These calculated values have been blurred a little, so none is exact

Formula	Space group	Case	Functional	Remark	Result
orthorhombic NiSi	-	mobile interstitial H	approximate r2SCAN	-	energy barrier for diffusion (excluding formation) (along [0 1 0]) 0.32 eV
LiTaO3	-	interstitial Ag atoms in the +2 charge state, rhombohedral, unpaired electrons: 1	approximate r2SCAN	-	hopping barrier for long-range diffusion (within the (0 0 1) plane) 2.23 eV
Rh	-	N in interstitial configuration, fcc	approximate r2SCAN	-	migration enthalpy (in all three dimensions) 1.11 eV
GaP	F-43m	interstitial Si atom with charge +2, zinc-blende	approximate r2SCAN	-	rate-limiting migration barrier (in all three dimensions) 1.04 eV
La2O3	-	interstitial Li carrying total charge +1, hexagonal	approximate HSE06	The lowest form's or the saddle's largest moves, in the smaller cell and then in HSE06, add up to over 0.8 Å, so HSE06's value is less sure	long-range migration barrier (within the (0 0 1) plane) 0.06 eV
GaN	P63mc	interstitial Ru carrying total charge +2, wurtzite	approximate HSE06	At the highest saddle the closed shell isn't the lowest electronic state; If the spin changes on the way, to 2 unpaired electrons, the barrier in r2SCAN could be as low as 2.25 eV; If the spin changes on the way, to 2 unpaired electrons, the barrier in HSE06 could be as low as 2.46 eV	rate-limiting migration barrier (within the (0 0 1) plane) 3.03 eV
HfSiO4	I41/amd	+4 state of C on interstitial sites, zircon-type	approximate HSE06	-	migration enthalpy (along [0 0 1]) 2.03 eV
MgO	Fm-3m	C substituting O and migrating via a O vacancy in charge state -2, rock-salt	approximate r2SCAN	-	migration enthalpy (in all three dimensions) 4.56 eV
Ge	-	interstitial Hf atom [+2], diamond-cubic, unpaired electrons: 2	approximate r2SCAN	-	migration barrier (in all three dimensions) 1.71 eV
Cu2O	-	interstitial As [-1], cuprite	approximate r2SCAN	The lowest form's or the saddle's largest moves, in the smaller cell and then in HSE06, add up to over 0.8 Å, so HSE06's value is less sure	energy barrier for diffusion (excluding formation) (in all three dimensions) 1.45 eV
β-Si3N4	-	O_N–V_N pair carrying total charge +2	approximate r2SCAN	At the highest saddle the closed shell isn't the lowest electronic state	diffusion barrier (along [0 0 1]) 4.87 eV
CaF2	Fm-3m	interstitial Ti diffusion, fluorite-type, charge +2, unpaired electrons: 2	approximate r2SCAN	-	migration enthalpy (in all three dimensions) 3.13 eV
TiO2	I41/amd	Ga interstitial, q = +3, anatase	approximate HSE06	-	rate-limiting migration barrier (in all three dimensions) 0.9 eV
rock-salt ZrN	-	Pt_Zr–V_Zr complex	approximate r2SCAN	-	migration barrier (in all three dimensions) 3.25 eV
monoclinic HfO2	-	interstitial He [0]	approximate HSE06	-	energy barrier for diffusion (excluding formation) (within the (1 0 0) plane) 1.31 eV
Y2O3	-	interstitial Zr [+4], bixbyite	approximate r2SCAN	r2SCAN's barrier changed by -0.51 eV from the smaller supercell to the larger, so it may not be converged in the cell's size; In r2SCAN a form with the displaced host atom further from the guest, or the host further rearranged, lies up to 0.5 eV below the lowest compact form	activation energy for migration (in all three dimensions) 2.08 eV